Neural-network predictions (not calculations)

We ran ML-r2SCAN+rVV10 on RbPd2Br5 (space group P21/m) and found that its low-frequency dielectric constant is 7.3.
We ran ML-r2SCAN+U and HSE06 on BiFe₂BP₂O₁₀ (space group P2₁/m) and found that its low-frequency dielectric constant is 11.3.
When W2MoTe2Se4 (space group P-6m2) is calculated with ML-r2SCAN and r2SCAN+rVV10, the low-frequency dielectric constant is 13.2.
When ZnICl (space group Cmmm) is calculated with ML-r2SCAN and r2SCAN+rVV10, the low-frequency dielectric constant is 5.85.
We ran ML-r²SCAN on ordered Ga₀.₇₅In₀.₂₅N (space group P4̄3m) and found that its low-frequency dielectric constant is 10.7.
When A-site-ordered perovskite SrCu₃Ti₄O₁₂ is calculated with ML-r2SCAN and HSE06, the low-frequency dielectric constant is 139.
We ran ML-r²SCAN on CaFe₃Co₆Sn₂O₁₂ (space group Cm) and found that its low-frequency dielectric constant is 17.5.
We ran ML-r2SCANh on TlTe₃ (space group P4̄2₁m) and found that its low-frequency dielectric constant is 41.7.
We ran ML-r2SCAN and r2SCAN+rVV10 on SrCaZnSbBi (space group Cmc2₁) and found that its low-frequency dielectric constant is 19.8.
When MgCd₂S₃ (space group Cmc2₁) is calculated with ML-r²SCAN, the low-frequency dielectric constant is 7.9.
When Ba₄HfAs₄ (space group P4₂/nmc) is calculated with ML-r2SCAN+rVV10, the low-frequency dielectric constant is 17.2.
We ran ML-r2SCAN+U and HSE06 on MnGa₂F₆ (space group C2/c) and found that its low-frequency dielectric constant is 6.8.
When BaFeO₃ (space group Cmcm) is calculated with ML-r2SCANh, the low-frequency dielectric constant is 13.0.
When CuC₆N₂H₄SSr (space group Ima2) is calculated with ML-r2SCAN and r2SCAN+rVV10, the low-frequency dielectric constant is 5.74.
When SmDyGe₂O₇ (space group P4/mmm) is calculated with ML-r2SCANh, the low-frequency dielectric constant is 15.7.
When NiMn₂O₆ (space group C2/m) is calculated with ML-r2SCAN+U and HSE06, the low-frequency dielectric constant is 13.3.
We ran ML-r2SCAN+U+rVV10 and HSE06 on CuTeCl₅ (space group P4/n) and found that its low-frequency dielectric constant is 9.1.
When Rb₃Sc₅F₁₈ (space group P2/c) is calculated with ML-r²SCAN, the low-frequency dielectric constant is 8.9.
We ran ML-r²SCAN on Ca₂Bi₂O₂Se₃ (space group C2/m) and found that its low-frequency dielectric constant is 51.7.
We ran ML-r2SCAN and r2SCAN+rVV10 on In5AgSe4S4 (space group Pbca) and found that its low-frequency dielectric constant is 10.4.
When Al₂CS (space group Pm) is calculated with ML-r2SCAN and r2SCAN+rVV10, the low-frequency dielectric constant is 9.2.
We ran ML-r²SCAN on Sr₂ScGaTe₅ (space group Cmc2₁) and found that its low-frequency dielectric constant is 16.4.
When BaCd₂Si₂O₇ (space group Pmn2₁) is calculated with ML-r²SCAN, the low-frequency dielectric constant is 10.0.
When NaInP2Se6 (space group P-1) is calculated with ML-r2SCAN and r2SCAN+rVV10, the low-frequency dielectric constant is 11.1.
We ran ML-r2SCAN and r2SCAN+rVV10 on CsSi₃As₃ (space group Pmn2₁) and found that its low-frequency dielectric constant is 9.8.
When LuYS₃ (space group Pnma) is calculated with ML-r²SCAN, the low-frequency dielectric constant is 19.9.
When Sr5SnS6 (space group C2/m) is calculated with ML-r2SCAN and r2SCAN+rVV10, the low-frequency dielectric constant is 22.6.
When LiUO3 (space group R3c) is calculated with ML-r2SCAN+U and HSE06, the low-frequency dielectric constant is 20.8.
We ran ML-r2SCAN+U and HSE06 on V₂H₃C₃O₈ (space group P4̄m2) and found that its low-frequency dielectric constant is 5.75.
When Sr₂HoOsO₆ (space group P2₁/c) is calculated with ML-r2SCAN and HSE06, the low-frequency dielectric constant is 19.0.
When NaCr₈Ag₃Se₁₄ (space group Cmc2₁) is calculated with ML-r²SCAN, the low-frequency dielectric constant is 16.6.
When NiY₂TiO₆ (space group R3) is calculated with ML-r2SCAN+U and HSE06, the low-frequency dielectric constant is 19.9.